Estimates for ideal, clean interfaces

| Formula | Theory | Separation work [J/m^2] |
|---|---|---|
| fcc Ag(111)/D03 LaMg3(110) interface | surrogate r2SCAN+rVV10 | 2 |